Surrogate-model predictions

According to estimated HSE06 hybrid DFT, Sb on C's site next to vanadium (V, which isn't a vacancy) on C's site in 4H-SiC [P63mc] has a binding energy (neutral defects, positive if bound) of 1.08 eV.

According to surrogate HSE06 hybrid DFT, the aluminum-nickel pair (Al_Hf–Ni_i) in monoclinic hafnia [P21/c, no. 14] has a binding energy (Al_Hf^-1 + Ni_i^+2 → (Al_Hf–Ni_i)^+1, positive if bound) of 1.48 eV.

At the ML-HSE06 hybrid DFT level, the nitrogen-potassium pair (N_B–K_i) in hexagonal boron nitride shows a binding energy (N_B^-1 + K_i^+1 → (N_B–K_i)^0, positive if bound) of 3.05 eV.

At the ML-estimated HSE06 hybrid DFT level, the fluorine-sodium pair (F_N–Na_Ga) in wurtzite gallium(III) nitride shows a binding energy (Fermi level at the conduction band minimum, positive if bound) of 1.96 eV.

According to ML-HSE06 hybrid DFT, the carbon-lithium pair (C_O–Li_i) in cubic indium(III) oxide has a binding energy (neutral defects, positive if bound) of 0.14 eV.

According to surrogate HSE06 hybrid DFT, interstitial Cr next to interstitial Na in MgO [Fm-3m] has a binding energy (Cr_i^0 + Na_i^+1 → (Cr_i–Na_i)^+1, positive if bound) of 0.29 eV.

At the ML-estimated HSE06 hybrid DFT level, the gallium-nitrogen pair (Ga_Hf–N_O) in hafnon (hafnium orthosilicate) shows a binding energy (Ga_Hf^-1 + N_O^+5 → (Ga_Hf–N_O)^+4, positive if bound) of 3.43 eV.

According to ML-estimated HSE06 hybrid DFT, the silicon-beryllium pair (Si_As–Be_i) in cubic gallium(III) arsenide has a binding energy (Fermi level at the conduction band minimum, positive if bound) of 0.33 eV.

At the surrogate HSE06 hybrid DFT level, the nitrogen-cobalt pair (N_F–Co_i) in CaF2 (calcium fluoride) [Fm-3m, no. 225] shows a binding energy (Fermi level in the middle of the gap, positive if bound) of 2.26 eV.

According to ML-HSE06 hybrid DFT, the iodine-sodium pair (I_O–Na_Cu) in cuprite (copper(I) oxide) has a binding energy (Fermi level at the valence band maximum, positive if bound) of 0.39 eV.

At the ML-predicted HSE06 hybrid DFT level, Cl on P's site next to a vacancy of In in zinc-blende InP [F-43m] shows a binding energy (Cl_P^+2 + V_In^-3 → (Cl_P–V_In)^-1, positive if bound) of 2.8 eV.

According to ML-HSE06 hybrid DFT, a vacancy of Ga next to interstitial vanadium (V, which isn't a vacancy) in zinc-blende GaSb [F-43m] has a binding energy (neutral defects, positive if bound) of 1.56 eV.